# Values estimated by a neural network for possibly hypothetical materials (not simulated directly)

ML-r2SCAN+rVV10 run on 1L-WSSe (Se side down) on a TaN(100) electrode finished: work of adhesion W_adh for rigid separation = 1.01 J m-2
ML-r2SCAN+rVV10 run on 1L-h-BN on a Sb(01-12) electrode finished: work of adhesion W_adh for rigid separation = 0.29 J m-2
ML-r2SCAN+rVV10 run on 1L-ZrS2 on a Ta2Se electrode finished: work of adhesion W_adh for rigid separation = 0.43 J m-2
ML-r2SCAN+rVV10 run on 1L-WSSe (S side down) on a RhTe2 electrode finished: work of adhesion W_adh for rigid separation = 0.31 J m-2
ML-r2SCAN+rVV10 run on 1L-TiS3 on a VTe2 electrode finished: work of adhesion W_adh for rigid separation = 0.31 J m-2
ML-r2SCAN+rVV10 run on 1L-BiOCl on a Pd(111) electrode finished: work of adhesion W_adh for rigid separation = 0.61 J m-2
ML-r2SCAN+rVV10 run on 1L-BiOI on a Ni(111) electrode finished: work of adhesion W_adh for rigid separation = 0.68 J m-2
ML-r2SCAN+rVV10 run on 1L-WSi2N4 on a NbC(100) electrode finished: work of adhesion W_adh for rigid separation = 0.43 J m-2
ML-r2SCAN+rVV10 run on 1L-MoSSe (S side down) on a Sc(0001) electrode finished: work of adhesion W_adh for rigid separation = 3.03 J m-2
ML-r2SCAN+rVV10 run on 1L-Bi2Te3 on a TaN(110) electrode finished: work of adhesion W_adh for rigid separation = 2.73 J m-2
ML-r2SCAN+rVV10 run on 1L-antimonene on a Ti(0001) electrode finished: work of adhesion W_adh for rigid separation = 2.21 J m-2
ML-r2SCAN+rVV10 run on 1L-SnS on an In(001) electrode finished: work of adhesion W_adh for rigid separation = 0.47 J m-2